Estimated by a model fitted to DFT

4H-SiC in P6_3mc, C-site Re paired with C-site Ti (Re_C–Ti_C) by ML-predicted HSE06 hybrid DFT -> binding energy Eb (> 0 is attractive) for Fermi energy at the valence band edge -0.59 eV
ZnO, Zn-site Al paired with Zn-site Y (Al_Zn–Y_Zn) by ML-HSE06 hybrid DFT -> binding energy Eb (> 0 is attractive) for neutral defects -0.42 eV
cuprite (Cu2O), Cu-site Y paired with a vacant O site (Y_Cu–Va_O) by ML-predicted HSE06 hybrid DFT -> binding energy Eb (> 0 is attractive) for Y_Cu[+] + Va_O[0] -> (Y_Cu–Va_O)[+] 0.36 eV
cubic Y2O3 in Ia-3, Y-site Cd paired with Y-site Ga (Cd_Y–Ga_Y) by ML-predicted HSE06 hybrid DFT -> binding energy Eb (> 0 is attractive) for Cd_Y[+] + Ga_Y[0] -> (Cd_Y–Ga_Y)[+] 0.76 eV
β-Ga2O3, O-site N paired with Ga-site Ta (N_O–Ta_Ga) by ML-estimated HSE06 hybrid DFT -> binding energy Eb (> 0 is attractive) for N_O[0] + Ta_Ga[2+] -> (N_O–Ta_Ga)[2+] -0.18 eV
Si, Co at an interstitial site paired with N at an interstitial site (Co_i–N_i) by estimated HSE06 hybrid DFT -> binding energy Eb (> 0 is attractive) for Fermi energy at the valence band edge 0.39 eV
wurtzite GaN in P63mc, Mn on Ga's site next to Mn on Ga's site by estimated HSE06 hybrid DFT -> binding energy Eb (> 0 is attractive) for neutral defects 0.56 eV
Si2N2O in Cmc21, Zr on Si's site next to interstitial H by estimated HSE06 hybrid DFT -> binding energy Eb (> 0 is attractive) for Zr_Si[0] + H_i[-] -> (Zr_Si–H_i)[-] 0.97 eV
monoclinic HfZrO4 in Pc, Hf-site Sr paired with a vacant Hf site (Sr_Hf–Va_Hf), long-range-ordered alloy by surrogate HSE06 hybrid DFT -> binding energy Eb (> 0 is attractive) for Sr_Hf[0] + Va_Hf[0] -> (Sr_Hf–Va_Hf)[0] 1.74 eV
InP, vacant In site paired with K at an interstitial site (Va_In–K_i) by ML-estimated HSE06 hybrid DFT -> binding energy Eb (> 0 is attractive) for Fermi energy at the valence band edge 0.47 eV
rutile SnO2, Sn-site Li paired with Sn-site Ti (Li_Sn–Ti_Sn) by estimated HSE06 hybrid DFT -> binding energy Eb (> 0 is attractive) for Li_Sn[3-] + Ti_Sn[0] -> (Li_Sn–Ti_Sn)[3-] 0.38 eV
cubic In2O3, In-site La paired with In-site Mg (La_In–Mg_In) by ML-estimated HSE06 hybrid DFT -> binding energy Eb (> 0 is attractive) for La_In[0] + Mg_In[0] -> (La_In–Mg_In)[0] 0.34 eV